| Compound | Space group | Method | Result |
|---|---|---|---|
| La4PTe3 | #166 | ML-r2SCAN+rVV10 | absorption cross section per unit volume of a small sphere in water from 700 to 1350 nm 23.3 μm²/μm³ |
| HfIr2O9Sr3 | #194 | ML-r2SCAN meta-GGA | total density of states (TDOS) at EF 0.105 per eV per atom |